# Learned estimates of DFT results for real and hypothetical materials (not calculations)

Na₃ScIn₂S₆ in C2/m, No. 12 by ML-DFT (r2SCAN) → r2SCAN-BTE orientationally averaged lattice thermal conductivity at 300 K in the isotopically pure limit 2.3 W/(m K)
ScWO₄ in Cmmm, No. 65, absolute temperature 300 K by ML-r²SCAN+U → monoisotopic lattice thermal conductivity 21 W/(m K)
ScB7O12 in P-1, at 300 K by ML-DFT (r2SCAN) → monoisotopic lattice thermal conductivity 4 W/(m K)
CsLaTe4 in P4/nbm by ML-r²SCAN+rVV10 → r2SCAN-BTE orientationally averaged lattice thermal conductivity at 300 K in the isotopically pure limit 1.0 W/(m K)
LiLu₂AgZn₈Te₁₂ in P1, No. 1 by ML-DFT (r2SCAN) → r2SCAN-BTE orientationally averaged lattice thermal conductivity at 300 K in the isotopically pure limit 1.9 W/(m K)
GaAl7As8 in F-43m, temperature: 300 by ML-r²SCAN+rVV10 → r2SCAN-BTE orientationally averaged lattice thermal conductivity at 300 K in the isotopically pure limit 61 W/(m K)
BaZnO4 in Cmcm, at 300 K by ML-r²SCAN+U → monoisotopic lattice thermal conductivity 2.4 W/(m K)
Na₃VSe₄ in Pnma, No. 62 by ML-DFT (r2SCAN) → r2SCAN-BTE orientationally averaged lattice thermal conductivity at 300 K in the isotopically pure limit 0.4 W/(m K)
RbDyCd₁₀Te₆Se₆ in Cm, No. 8, absolute temperature 300 K by ML-r²SCAN+rVV10 → monoisotopic lattice thermal conductivity 0.7 W/(m K)
LuMgAlS₄ in Imma, No. 74, absolute temperature 300 K by ML-DFT (r2SCAN) → monoisotopic lattice thermal conductivity 8 W/(m K)
W2Se3O in R3m, temperature: 300 by ML-r²SCAN+rVV10 → r2SCAN-BTE orientationally averaged lattice thermal conductivity at 300 K in the isotopically pure limit 50 W/(m K)
Cu₂ZnSiS₄ in Cmcm, No. 63 by ML-DFT (r2SCAN) → r2SCAN-BTE orientationally averaged lattice thermal conductivity at 300 K in the isotopically pure limit 6 W/(m K)
CrSi₂NiAg₂Cl₈ in P-1, No. 2, absolute temperature 300 K by ML-r²SCAN+U → monoisotopic lattice thermal conductivity 0.5 W/(m K)
YbCuGe2O8 in P2/c, at 300 K by ML-DFT (r2SCAN) → monoisotopic lattice thermal conductivity 7 W/(m K)
La₄N₂Te₂S in C2/m, No. 12, absolute temperature 300 K by ML-DFT (r2SCAN) → monoisotopic lattice thermal conductivity 3.1 W/(m K)
Mo₄SiSe₈ in F-43m, No. 216, absolute temperature 300 K by ML-r²SCAN+rVV10 → monoisotopic lattice thermal conductivity 11 W/(m K)
CsCuTc2O8 in P-3, at 300 K by ML-DFT (r2SCAN) → monoisotopic lattice thermal conductivity 0.8 W/(m K)
LiAlSi₂C₃ in P6₃/mmc, No. 194, temperature: 300 by ML-DFT (r2SCAN) → r2SCAN-BTE orientationally averaged lattice thermal conductivity at 300 K in the isotopically pure limit 39 W/(m K)
La₅NdAl₆O₁₈ in P321, No. 150, absolute temperature 300 K by ML-DFT (r2SCAN) → monoisotopic lattice thermal conductivity 5 W/(m K)
BaZnF₄ in Cmc2₁, No. 36, absolute temperature 300 K by ML-DFT (r2SCAN) → monoisotopic lattice thermal conductivity 1.3 W/(m K)
RaCr₂O₆ in C2/m, No. 12, absolute temperature 300 K by ML-r²SCAN+U → monoisotopic lattice thermal conductivity 2.0 W/(m K)
ordered Sr₀.₈Ca₀.₂F₂ in I4/m, No. 87, absolute temperature 300 K by ML-DFT (r2SCAN) → monoisotopic lattice thermal conductivity 5 W/(m K)
BaSb₂O₄ in C2/m, No. 12, absolute temperature 300 K by ML-r²SCAN+rVV10 → monoisotopic lattice thermal conductivity 3.0 W/(m K)
YAgF₄ in P3, No. 143, absolute temperature 300 K by ML-DFT (r2SCAN) → monoisotopic lattice thermal conductivity 1.5 W/(m K)
BaSr₂GeSi₂O₈ in P-3, No. 147 by ML-DFT (r2SCAN) → r2SCAN-BTE orientationally averaged lattice thermal conductivity at 300 K in the isotopically pure limit 1.7 W/(m K)
Na₃MnH₈ in I-42m, No. 121 by ML-DFT (r2SCAN) → r2SCAN-BTE orientationally averaged lattice thermal conductivity at 300 K in the isotopically pure limit 2.5 W/(m K)
CrAsTe₂ in Pnma, No. 62, temperature: 300 by ML-r²SCAN+rVV10 → r2SCAN-BTE orientationally averaged lattice thermal conductivity at 300 K in the isotopically pure limit 4 W/(m K)
BaMgGe in P6₃/m, No. 176, absolute temperature 300 K by ML-DFT (r2SCAN) → monoisotopic lattice thermal conductivity 1.9 W/(m K)
NaAcTe₂ in R-3m, No. 166 by ML-DFT (r2SCAN) → r2SCAN-BTE orientationally averaged lattice thermal conductivity at 300 K in the isotopically pure limit 1.6 W/(m K)
MgNb₂AgPSeS₉ in P2₁/c, No. 14, absolute temperature 300 K by ML-r²SCAN+rVV10 → monoisotopic lattice thermal conductivity 1.1 W/(m K)
CdP₂ in I4₁22, No. 98 by ML-DFT (r2SCAN) → r2SCAN-BTE orientationally averaged lattice thermal conductivity at 300 K in the isotopically pure limit 5 W/(m K)
BaHCl3 in P21/m, at 300 K by ML-r²SCAN+rVV10 → monoisotopic lattice thermal conductivity 0.9 W/(m K)